Estimates for ideal, clean interfaces

* rhombohedral Ti₂O₃(011̄2) on top of L12 NbRh₃(110): ML-predicted r2SCAN+rVV10 work per unit area to separate the interface into two free surfaces 2.66 J/m²
* I4/mmm Sr3Ti2O7(001) on P-31m PbSb2O6(10-12): ML-predicted r2SCAN+rVV10 work per unit area to separate the interface into two free surfaces 1.26 J/m²
* tetragonal NbPd₃(112) on top of trigonal SiO₂(101̄0): ML-predicted r2SCAN+rVV10 (remark: this method failed a lab check: work of separation) work per unit area to separate the interface into two free surfaces 3.19 J/m²
* R-3m RbTmS2(0001) on P-62m CaAgP(10-10): ML-predicted r2SCAN+rVV10 work per unit area to separate the interface into two free surfaces 1.12 J/m²
* chalcopyrite MgGeP₂(100) on top of cubic SrTiO₃(100): ML-predicted r2SCAN+rVV10 work per unit area to separate the interface into two free surfaces 0.81 J/m²
* La(111) on Nb-ended NbB2(0001) (aluminium diboride structure): ML-predicted r2SCAN+rVV10 (remark: this method has passed no lab check, and failed one on pairs that react) reversible work per unit area to separate the interface into two free surfaces 3.07 J/m²
* cubic La(110) on top of tetragonal SrGa₄(112): ML-predicted r2SCAN+rVV10 work per unit area to separate the interface into two free surfaces 1.91 J/m²
* cubic MgSe(100) on top of orthorhombic Bi₂S₃(100): ML-predicted r2SCAN+rVV10 work per unit area to separate the interface into two free surfaces 0.44 J/m²
* Cmcm CaSO4(100) on P42/mnm ZnF2(100): ML-predicted r2SCAN+rVV10 work per unit area to separate the interface into two free surfaces 0.54 J/m²
* Be(0001)/Al₂SiO₅(101) interface: ML-predicted r2SCAN+rVV10 (remark: this method failed a lab check: a work of adhesion's change between two substrates) reversible work per unit area to separate the interface into two free surfaces 1.04 J/m²
* trigonal La₂O₃(0001) on top of chalcopyrite CaGeN₂(110): ML-predicted r2SCAN+rVV10 work per unit area to separate the interface into two free surfaces 1.41 J/m²
* hexagonal Nb₂GaC(0001) on top of cubic Laves phase HfMo₂(111): ML-predicted r2SCAN+rVV10 work per unit area to separate the interface into two free surfaces 6.01 J/m²
* fcc Pt(110) on top of L10 MnPt(001): ML-predicted r2SCAN+rVV10 work per unit area to separate the interface into two free surfaces 5.19 J/m²
* tetragonal PrOCl(001) on top of PbFCl-type LaSF(001): ML-predicted r2SCAN+rVV10 work per unit area to separate the interface into two free surfaces 0.89 J/m²
* orthorhombic RuP₂(010) on top of hexagonal CuAlO₂(112̄0): ML-predicted r2SCAN+rVV10 work per unit area to separate the interface into two free surfaces 1.04 J/m²
* Td-TaIrTe₄(001) on top of L21 Co₂FeAl(110): ML-predicted r2SCAN+rVV10 work per unit area to separate the interface into two free surfaces 1.26 J/m²